Machine-learning estimates, not calculations

Sc2Si2O7(110) covered by TmIn3(100); estimated r²SCAN+rVV10 (remark: this method failed a lab check: work of separation); work of separation W_sep 1.06 J/m2
Pm-3m ZrRu(100) on I-42d MgSiAs2(110); estimated r²SCAN+rVV10 (remark: this method failed a lab check: work of separation); work of separation W_sep 3.33 J/m2
CuInO2(01-12) covered by Cu2SnTe3(010); estimated r²SCAN+rVV10 (remark: this method failed a lab check: work of separation); work of separation W_sep 0.79 J/m2
Pm-3m YAg(110) on Cmcm NiB(110); estimated r²SCAN+rVV10; work of separation W_sep 3.46 J/m2
YSi(010) (CrB structure)/Li(110) interface; estimated r²SCAN+rVV10 (remark: this method has passed no lab check, and failed one on pairs that react); work of separation W_sep 1.24 J/m2
tetragonal GeO2(110) covered by TiS2(0001); estimated r²SCAN+rVV10; work of separation W_sep 0.27 J/m2
Ag2SO4(001) covered by Pd2Ge(11-21); estimated r²SCAN+rVV10 (remark: this method failed a lab check: work of separation); work of separation W_sep 1.15 J/m2
P63/mmc Ta3AlC2(0001) on Pnma Sr2Sn(100); estimated r²SCAN+rVV10 (remark: this method failed a lab check: work of separation); work of separation W_sep 1.73 J/m2
PdSe2(001) covered by Nb(100); estimated r²SCAN+rVV10 (remark: this method failed a lab check: work of separation); work of separation W_sep 3.53 J/m2
Co-terminated CoSi(111) (FeSi structure)/Au(001) interface; estimated r²SCAN+rVV10 (remark: this method has passed no lab check, and failed one on pairs that react); work of separation W_sep 2.63 J/m2
Pm-3m LuMg(100) on Pnma Ca2GeO4(100); estimated r²SCAN+rVV10 (remark: this method failed a lab check: work of separation); work of separation W_sep 1.19 J/m2
TaAs(001) covered by TmAu(111); estimated r²SCAN+rVV10; work of separation W_sep 3.03 J/m2